{"formula": "AgNbO3", "sg": "P4mm", "case": "(101) surface, from the bulk band edges", "xc": "ML-HSE06", "VBM depth below vacuum [eV]": 7.3}
{"formula": "Si₁₋ₓGeₓ (x = 0.65625)/Si₁₋ₓGeₓ (x = 0.125) heterojunction on a (001) Sn substrate", "xc": "ML-HSE06 + spin-orbit coupling", "remark": "this method failed a lab check", "valence band offset (Si₀.₃₄₃₇₅Ge₀.₆₅₆₂₅ relative to Si₀.₈₇₅Ge₀.₁₂₅) [eV]": 0.2}
{"formula": "melt-quenched amorphous Zr₄₀B₃₄Nb₂₆", "xc": "ML-r2SCAN", "remark": "a learned potential made the glass; the modulus is about 15% above a fully relaxed glass's", "Young's modulus of elasticity [GPa]": 142}
{"formula": "Cd2Ti5O12", "sg": "P-1", "case": "(112) surface", "xc": "ML-r2SCAN", "surface energy [J/m2]": 0.9}
{"formula": "amorphous Ta39Al36Hf25 oxide", "xc": "ML-r²SCAN+rVV10", "remark": "a learned potential made the glass", "formation energy per atom [eV per atom]": -3.3}
{"formula": "Ta₁₀Si₄Sn₆O₄₅", "sg": "I4/mmm", "case": "point defect V_Sn, at the allowed chemical potentials that minimize its formation energy", "xc": "ML-r²SCAN with HSE06 band edges", "remark": "further charges may be stable", "defect formation energy E^f for a mid-gap Fermi level [eV]": 5.1}
{"formula": "RbBiP2C4S4N2", "sg": "P-1", "case": "(012) surface", "xc": "an ML model of the study of adsorption in HSE06 (starting from r²SCAN's structures)", "DFT-HSE06 adsorption energy of atomic oxygen [eV]": 1.8}
{"formula": "LaZrOSe2", "sg": "C2/m", "case": "O migration by the interstitial mechanism, path: the easiest", "xc": "ML-r²SCAN on a learned potential's paths", "activation barrier for hopping [eV]": 0.7}
{"formula": "Ti₂IBr₂Cl", "sg": "Pmn2₁", "xc": "ML-r²SCAN+U+rVV10", "conduction-band effective mass [mₑ]": 6}
{"formula": "KB10TeP2H11O12", "sg": "P-1", "xc": "ML-r²SCAN+rVV10", "formation energy [eV per atom]": -1.5}
{"formula": "Ba₄PdAu₂", "sg": "C2/m", "case": "(101̄) slab", "xc": "ML-r2SCAN", "surface energy [J/m2]": 0.4}
{"formula": "Cu2ZnMnS4", "sg": "I-42m", "xc": "ML-r2SCAN", "plasma energy [eV]": 2.7}
{"formula": "Er₂MoO₆", "sg": "P321", "case": "point defect V_O×, O-rich conditions", "xc": "ML-r²SCANh", "E_form [eV]": 4.5}
{"formula": "W(110) on YAlO₃(010) (orthorhombic perovskite type)", "xc": "ML-r²SCAN+rVV10 with HSE06 band edges", "Schottky barrier Φ_n [eV]": 3.5}
{"formula": "CuSbTe", "sg": "Pnma", "case": "(011) slab", "xc": "ML-r2SCAN", "work function Φ [eV]": 4.8}
{"formula": "Pm-3m MgPd(110) on P4/nmm Ba2OTe(001)", "xc": "ML-r²SCAN+rVV10 with HSE06 band edges", "remark": "this method failed a lab check", "Schottky barrier Φ_n [eV]": 0.4}